ScIr contact on diamond(110)
functional: ML-r2SCAN with HSE06 band edges
remark: this method failed a lab check
n-SBH: 4.29 eV

amorphous Bi31Se3S26Te40
functional: ML-DFT-r2SCAN
remark: a learned potential made the glass
static k value: 31.5

TiP on H-terminated diamond(001)
functional: ML-r2SCAN with HSE06 band edges
remark: this method failed a lab check
n-SBH: 4.89 eV

BaCO₃(101)/NaBr(100) interface, lattice match 3
functional: ML-r2SCAN+rVV10 with HSE06 band edges
VBO (film − the substrate): -0.32 eV

Sr₃ZnO₄ (space group No. 127), O vacancy (V_{O})
functional: ML-DFT-HSE06
remark: further charges may be stable
ε(+1/0) − E_v: 2.72 eV

Sc4CuRu (space group P4/mmm)
functional: ML-DFT-r2SCAN
bulk modulus B: 80 GPa

C₄H₁₂CaO₁₀ (space group No. 2)
functional: ML-r2SCAN+rVV10
m_e*: 6.5 m0

amorphous SiO₂/HfO₂ gate stack with 75% Dy–25% Po oxide dipole layer
functional: ML-DFT-r2SCAN
remark: a learned potential made the glass; this method failed a lab check; the HfO2 is largely crystalline
V_t shift: -0.684 V

Ga₂GeSe (space group No. 122), Zn dopant on a Ga site (Zn_{Ga})
functional: ML-DFT-HSE06
remark: further charges may be stable
ε(0/−1) − E_v: 0.19 eV

BaSiF₆(101̄0)/SnSe₂(0001) interface
functional: ML-r2SCAN+rVV10 with HSE06 band edges
VBO (film − the substrate): -4.04 eV

WC contact on ZnO(0001)
functional: ML-DFT-r2SCAN
interfacial energy σ: -0.08 J/m²

Ge₀.₄₆₈₇₅Si₀.₅₃₁₂₅/AlP₀.₁₂₅As₀.₈₇₅ heterojunction on a (001) Ge substrate
functional: ML-HSE06+SOC
remark: this method failed a lab check
CBO (second layer − the first layer): 0.22 eV

interface between largely disordered Tl₃Ca and amorphous ZrO₂, interfacial oxygen 7 nm⁻²
functional: ML-DFT-r2SCAN
remark: a learned potential made the glass
work of separation W_sep without relaxation: 3.12 J/m²

Ba4Y4Sc3BO16 (space group P3121)
functional: ML-DFT-r2SCAN
remark: without LO-TO splitting
highest Γ-point phonon frequency: 914 cm⁻¹

SiS₂(010)/CdCN₂(011̄2) interface
functional: ML-r2SCAN+rVV10 with HSE06 band edges
VBO (film − the substrate): -1.46 eV

Mg₄Ag₃Au (space group No. 166)
functional: ML-DFT-r2SCAN
plasma energy: 8.06 eV

amorphous Ge23As13Se64
functional: ML-r2SCAN+D3
remark: a learned potential made the glass
predicted E_gap (excl. tail states): 1.74 eV

FeAs₂(001)/Li₂Se(111) interface
functional: ML-r2SCAN+rVV10 with HSE06 band edges
VBO (film − the substrate): 1.30 eV

full-Heusler ScPd₂Pb
functional: ML-DFT-r2SCAN
bulk modulus B: 121 GPa

BaSi on AlGaN2(000-1)
functional: ML-DFT-r2SCAN
interfacial energy σ: 1.12 J/m²

C₁₄H₁₄CuClN₄O₆ (space group No. 15)
functional: ML-DFT-HSE06
predicted E_g: 3.47 eV

InP/In₀.₆₈₇₅Ga₀.₃₁₂₅P₀.₈₇₅Sb₀.₁₂₅ heterojunction on a (001) AlP substrate
functional: ML-HSE06+SOC
remark: this method failed a lab check
VBO (first layer − the second layer): -0.35 eV

NaNbO₃/SrSnO₃ heterojunction on a (001) CaTiO₃ substrate
functional: an ML model of a dielectric-dependent hybrid+SOC
remark: this method failed a lab check
VBO (first layer − the second layer): 0.48 eV

LiScO2 (space group P63/mmc), (20-21) surface
functional: ML-DFT-r2SCAN
VBM depth below vacuum: 5.50 eV

a-B₀.₅₇Al₀.₂₅Ge₀.₁₈O₁.₅₉
functional: ML-DFT-r2SCAN
remark: a learned potential made the glass
static k value: 4.86

Cu2Ni6Pt (space group Pmn21)
functional: ML-DFT-r2SCAN
elastic shear modulus: 82 GPa

Bi₂SeS₂ (space group No. 166), at a temperature of 300 K
functional: ML-r2SCAN+rVV10
phonon thermal conductivity of the isotopically pure crystal: 2.39 W/m·K

interface between CuRu and amorphous HfO₂
functional: ML-DFT-r2SCAN
remark: a learned potential made the glass; this method failed a lab check
WF_eff: 4.14 eV

La₆Pr₃In₂Ga₄Sb₉ (space group No. 21), (011) slab
functional: ML-DFT-r2SCAN
WF: 3.73 eV

BeZnTe₂ (space group No. 122), Zn antisite on the Be site (Zn_{Be}), at the allowed chemical potentials that minimize its formation energy
functional: ML-r2SCAN+rVV10 with HSE06 band edges
remark: further charges may be stable
energy of defect formation with the Fermi level at the gap centre: 0.05 eV

Rb3CaSn2Br9 (space group P63mc)
functional: ML-HSE06 with spin-orbit coupling
predicted E_g: 2.74 eV

amorphous SiO2/HfO2 with an oxide layer of 75% Sn and 25% Ho
functional: ML-DFT-r2SCAN
remark: a learned potential made the glass; this method failed a lab check; the HfO2 is largely crystalline
V_t shift: -0.090 V